Ca2RhBiO6 in P21/c, monoclinic / ML-DFT (r2SCAN) / vibrational Helmholtz free energy at 100 K 55 meV/atom
WPd3Mg6 in Cmmm, orthorhombic / ML-DFT (r2SCAN) / vibrational Helmholtz free energy at 100 K 31 meV/atom
K2ZnSi4O10 in P212121, orthorhombic / ML-r2SCAN+rVV10 / vibrational Helmholtz free energy at 100 K 85 meV/atom
Li16Ta2ON8 in R-3 / ML-DFT (r2SCAN) / vibrational Helmholtz free energy at 100 K 78 meV/atom
ZrGeF6 in C2/m, monoclinic / ML-r2SCAN+rVV10 / vibrational Helmholtz free energy at 100 K 41 meV/atom
NaC2O3N2H3 in P21/m, monoclinic / ML-DFT (r2SCAN) / vibrational Helmholtz free energy at 100 K 167 meV/atom
ThTiSiSn2 in Cmcm, orthorhombic / ML-DFT (r2SCAN) / vibrational Helmholtz free energy at 100 K 24 meV/atom
Ba(BH4)2 in Pbcn, orthorhombic / ML-DFT (r2SCAN) / vibrational Helmholtz free energy at 100 K 194 meV/atom
KV(SeO4)2 in R-3, rhombohedral / ML-r2SCAN+U / vibrational Helmholtz free energy at 100 K 70 meV/atom
ScCrV2O6 in P1, triclinic / ML-r2SCAN+U / vibrational Helmholtz free energy at 100 K 72 meV/atom
AgMgVS4 in Imma, orthorhombic / ML-DFT (r2SCAN) / vibrational Helmholtz free energy at 100 K 36 meV/atom
BaAu2SiS4 in C2221, orthorhombic / ML-r2SCAN+rVV10 / vibrational Helmholtz free energy at 100 K 31 meV/atom
Ca2Ni9GeP5 in Cmcm, orthorhombic / ML-DFT (r2SCAN) / vibrational Helmholtz free energy at 100 K 39 meV/atom
HgAl2Te3Se in P1, triclinic / ML-r2SCAN+rVV10 / vibrational Helmholtz free energy at 100 K 20 meV/atom
NaLiTa2S4 in P-3m1, trigonal / ML-r2SCAN+rVV10 / vibrational Helmholtz free energy at 100 K 45 meV/atom